ML estimates for materials that may not exist (not simulated directly)

| compound | space group | method | valence-band density-of-states effective mass [m_e] |
|---|---|---|---|
| Tl2Ag2Cl3F | P63/m | ML-r2SCAN+rVV10 | 5.4 |
| KSn2Se4 | Cm, monoclinic | ML-HSE | 3.75 |
| RbAgMoS4 | P21/m, monoclinic | ML-r2SCAN+rVV10 | 2.79 |
| C5H4O2S3 | P21/c | ML-r2SCAN+rVV10 | 6.2 |
| Cs2WSe4 | Pnma | ML-r2SCAN+rVV10 | 2.25 |
| SrIn2S4 | Cccm, orthorhombic | ML-r²SCAN | 2.16 |
| Rb2GeOTe2 | C2/m | ML-r2SCAN+rVV10 | 2.57 |
| Ag2LiTlBr4 | Pc, monoclinic | ML-r2SCAN+rVV10 | 2.99 |
| Ag2HgCdH8 | F222, orthorhombic | ML-r²SCAN | 1.40 |
| RbEu(BH4)3 | P21212, orthorhombic | ML-r²SCAN | 35.9 |
| Ba5SiO10 | P-1 | ML-r²SCAN | 8.4 |
| Li2Ni2Sc12S21 | C2/c | ML-r2SCAN+U | 3.48 |